Within ML-DFT-r2SCAN, iron in hexagonal close-packed cobalt at 850 K is found to have a Gibbs energy of GB segregation of -0.13 eV.
Within ML-DFT-r2SCAN, the Zr impurity in Pt at T = 600 K is found to have a Gibbs energy of GB segregation of -0.18 eV.
Within ML-DFT-r2SCAN, Mn in Cu at 500 K is found to have a Gibbs energy of GB segregation of -0.24 eV.
the Cl impurity in Al at T = 800 K was studied in ML-DFT-r2SCAN, where its Gibbs energy of GB segregation equals -1.39 eV.
the Te impurity in Al at T = 800 K was studied in ML-DFT-r2SCAN, where its Gibbs energy of GB segregation equals -1.07 eV.
the Be impurity in Pt at T = 900 K was studied in ML-DFT-r2SCAN, where its Gibbs energy of GB segregation equals -0.36 eV.
Within ML-DFT-r2SCAN, Br in Ir at 900 K is found to have a Gibbs energy of GB segregation of -1.72 eV.
the C impurity in Pt at T = 900 K was studied in ML-DFT-r2SCAN, where its Gibbs energy of GB segregation equals -0.31 eV.
the Tl impurity in Ru at T = 850 K was studied in ML-DFT-r2SCAN, where its Gibbs energy of GB segregation equals -0.94 eV.
the Ba impurity in Al at T = 450 K was studied in ML-DFT-r2SCAN, where its Gibbs energy of GB segregation equals -2.26 eV.
Within ML-DFT-r2SCAN, the Zn impurity in Ag at T = 400 K is found to have a Gibbs energy of GB segregation of -0.13 eV.
the P impurity in Al at T = 550 K was studied in ML-DFT-r2SCAN, where its Gibbs energy of GB segregation equals -0.59 eV.
the Ga impurity in Cu at T = 400 K was studied in ML-DFT-r2SCAN, where its Gibbs energy of GB segregation equals -0.23 eV.
the Cd impurity in W at T = 600 K was studied in ML-DFT-r2SCAN, where its Gibbs energy of GB segregation equals -1.45 eV.
Within ML-DFT-r2SCAN, the V impurity in Mo at T = 750 K is found to have a Gibbs energy of GB segregation of -0.02 eV.
the In impurity in Pt at T = 550 K was studied in ML-DFT-r2SCAN, where its Gibbs energy of GB segregation equals -0.18 eV.
Within ML-DFT-r2SCAN, Li in Ag at 600 K is found to have a Gibbs energy of GB segregation of -0.09 eV.
Hf in Cu at 450 K was studied in ML-DFT-r2SCAN, where its Gibbs energy of GB segregation equals -0.87 eV.
the As impurity in Mo at T = 600 K was studied in ML-DFT-r2SCAN, where its Gibbs energy of GB segregation equals -1.23 eV.
Sb in Ti at 550 K was studied in ML-DFT-r2SCAN, where its Gibbs energy of GB segregation equals -0.31 eV.
Within ML-DFT-r2SCAN, the Li impurity in Cu at T = 650 K is found to have a Gibbs energy of GB segregation of -0.24 eV.
zinc in hexagonal close-packed cobalt at 900 K was studied in ML-DFT-r2SCAN, where its Gibbs energy of GB segregation equals -0.13 eV.
the Br impurity in Ta at T = 900 K was studied in ML-DFT-r2SCAN, where its Gibbs energy of GB segregation equals -1.52 eV.
Within ML-DFT-r2SCAN, the P impurity in Cu at T = 800 K is found to have a Gibbs energy of GB segregation of -0.84 eV.
Within ML-DFT-r2SCAN, the Tl impurity in Al at T = 550 K is found to have a Gibbs energy of GB segregation of -0.76 eV.
Within ML-DFT-r2SCAN, zirconium in hexagonal close-packed cobalt at 450 K is found to have a Gibbs energy of GB segregation of -0.91 eV.
the S impurity in W at T = 550 K was studied in ML-DFT-r2SCAN, where its Gibbs energy of GB segregation equals -2.93 eV.
Within ML-DFT-r2SCAN, Zn in Ta at 550 K is found to have a Gibbs energy of GB segregation of -0.81 eV.
the Ti impurity in Mo at T = 600 K was studied in ML-DFT-r2SCAN, where its Gibbs energy of GB segregation equals -0.10 eV.
the B impurity in W at T = 750 K was studied in ML-DFT-r2SCAN, where its Gibbs energy of GB segregation equals -3.41 eV.
the Mn impurity in Al at T = 450 K was studied in ML-DFT-r2SCAN, where its Gibbs energy of GB segregation equals -0.10 eV.
the Ge impurity in Ni at T = 800 K was studied in ML-DFT-r2SCAN, where its Gibbs energy of GB segregation equals -0.36 eV.